Estimates, from a fitted model

# ML-estimated shear modulus [gigapascals]; ML-estimated highest phonon frequency [cm⁻¹]; ML-estimated Debye temperature [kelvin]
Al2.9Pt1.1, 70 398 390
Ca0.9988Sr0.0012SiO3, 53 1077 590
monoclinic K2SO3 [#14], 13 1031 290
Mg0.0792Mn0.74Fe0.18Co0.0008B2O4, 80 1234 760
ZrN0.8883O0.0468, 150 535 550
Al(RhB)2, 100 729 490
In0.96Ga0.04Sb, 22 192 210
Zn3Bi6In6Si2O25, 43 896 330
cubic Ba2MnPdO6 [#225], 54 626 360
cubic F [#225], 3.7 1083 160
TiZnSb2Pd2, 38 242 260
GdOs2Si2, 90 425 320
RuPt2, 130 208 360
V6ScSiC4, 130 704 690
Ba2TiPtO6, 70 710 390
PdTiV, 56 301 330
Ni0.6Cu0.4, 68 294 410
Mg2Si0.352Ge0.088Sn0.55Bi0.01, 38 271 410
Al4Cu9Mo3IrO7, 62 616 350
VGaNi, 69 279 390
CeBi0.14Ni4.86, 64 302 350
CdBPd, 48 685 290
Rb3Li2Mn2Br9, 7.6 246 150
BaV2, 15 277 170